Formula; Symmetry; System; Functional; Remark; Result
O6 Te1 W1; P31m, #157; Cl incorporated on the O sublattice (ClO), in the growth that favours it most; ML-r2SCAN with HSE06 band edges; further charges may be stable; formation energy ΔE_f with the Fermi level at the center of the bandgap 1.26 eV
Cd1 Fe1 Sb1 Se1; R3m, #160; Mn incorporated on the Fe sublattice (MnFe), in the growth that favours it most; ML-r2SCAN+rVV10 with HSE06 band edges; further charges may be stable; formation energy ΔE_f with the Fermi level at the center of the bandgap 0.60 eV
titanium dioxide; Pnma, #62; interstitial H (H(i)); an ML model of the study of a defect (r2SCAN, against HSE06's band edges); further charges may be stable; ΔE_f of the defect at midgap under optimal growth conditions for its formation -0.41 eV
ordered Mg0.2Zn0.8Se; R3m, #160; Mg-on-Zn antisite defect (MgZn), in the growth that favours it most; ML-r2SCAN with HSE06 band edges; further charges may be stable; formation energy ΔE_f with the Fermi level at the center of the bandgap -0.01 eV
Ba5 Ge2 N6; P212121, #19; Na incorporated on the Ba sublattice (NaBa); an ML model of the study of a defect (r2SCAN, against HSE06's band edges); further charges may be stable; ΔE_f of the defect at midgap under optimal growth conditions for its formation 1.16 eV
Bi1 Ho1 Pd1; F-43m, #216; Mn incorporated on the Bi sublattice (MnBi), in the growth that favours it most; ML-r2SCAN with HSE06 band edges; further charges may be stable; formation energy ΔE_f with the Fermi level at the center of the bandgap 1.26 eV
BaMgB12; Fm-3m; Ba vacancy, in the growth that favours it most; ML-r2SCAN with HSE06 band edges; further charges may be stable; formation energy ΔE_f with the Fermi level at the center of the bandgap 2.31 eV
C1 F2 Ho2; P-3m1, #164; interstitial H (H(i)); an ML model of the study of a defect (r2SCAN+rVV10, against HSE06's band edges); further charges may be stable; ΔE_f of the defect at midgap under optimal growth conditions for its formation 0.41 eV